Values estimated by a neural network for materials that may not exist.

[ML-r²SCAN] Ti (space group No. 194), Sn at infinite dilution: solution energy relative to the elemental solute = -1.1 eV